ML estimates for known or invented materials.

the GaAs₀.₀₆₂₅Sb₀.₉₃₇₅/InAs₀.₄₃₇₅P₀.₅₆₂₅ interface on a (001) AlSb substrate was studied in ML-HSE06 + spin-orbit coupling, where its predicted bandgap of GaAs₀.₀₆₂₅Sb₀.₉₃₇₅ equals 0.376 eV.